Predictions of a model fitted to DFT for materials that may not exist (not calculations).

ML-HSE06 + SOC run on In0.8125Al0.1875As0.875Sb0.125–In0.625Al0.375P0.6875Sb0.3125 heterointerface, strained to InAs (001) finished: estimated energy gap of the first layer = 0.48 eV